Estimated by a model fitted to DFT

| Compound | Symmetry | System | Method | Remark | Result |
|---|---|---|---|---|---|
| corundum (aluminum oxide) | - | Ta-for-Al substitution complexed with a Cl-for-O substitution | estimated HSE06 hybrid DFT | shallow levels aren't counted | (-/2-) defect level above the top of the valence band 7.54 eV |
| 3C-silicon carbide | #216 | Zn-for-Si substitution complexed with a Ta-for-C substitution | surrogate HSE06 hybrid DFT | shallow levels aren't counted | (2+/+) defect level above the top of the valence band 0.25 eV |
| silicon | - | interstitial F atom complexed with Lu on a lattice site | ML-HSE06 hybrid DFT | shallow levels aren't counted | (2+/+) defect level above the top of the valence band 0.2 eV |
| anatase (titanium dioxide) | - | interstitial K atom complexed with an interstitial Co atom | ML-estimated HSE06 hybrid DFT | shallow levels aren't counted | (3+/2+) defect level above the top of the valence band 2.64 eV |
| InGaZnO4 | P2/m | B on Ga's site next to Cd on Zn's site, an ordered alloy | surrogate HSE06 hybrid DFT | shallow levels aren't counted | (+/0) defect level above the top of the valence band 0.35 eV |
| rutile tin dioxide | #136 | Hf-for-Sn substitution complexed with a Ca-for-Sn substitution | surrogate HSE06 hybrid DFT | shallow levels aren't counted | (-/2-) defect level above the top of the valence band 1.4 eV |
| beta-gallium(III) oxide | - | native Ga interstitial complexed with a Sn-for-Ga substitution | ML-estimated HSE06 hybrid DFT | shallow levels aren't counted | (2+/0) defect level above the top of the valence band 4.18 eV |
| monoclinic hafnia | - | Mn-for-Hf substitution complexed with a Mg-for-Hf substitution | ML-predicted HSE06 hybrid DFT | shallow levels aren't counted | (4-/5-) defect level above the top of the valence band 5.55 eV |
| A-lanthana | - | interstitial Li atom complexed with a C-for-O substitution | surrogate HSE06 hybrid DFT | shallow levels aren't counted | (+/0) defect level above the top of the valence band 2.97 eV |
| ordered Hf0.5Zr0.5O2 | #7 | P-for-O substitution complexed with a F-for-O substitution, ordered alloy structure | surrogate HSE06 hybrid DFT | shallow levels aren't counted | (2+/0) defect level above the top of the valence band 2.5 eV |
| low quartz (silica) | - | interstitial Fe atom complexed with a P-for-Si substitution | ML-HSE06 hybrid DFT | shallow levels aren't counted | (+/0) defect level above the top of the valence band 5.47 eV |
| indium phosphide | - | Se-for-P substitution complexed with a F-for-P substitution | surrogate HSE06 hybrid DFT | shallow levels aren't counted | (3+/+) defect level above the top of the valence band 0.53 eV |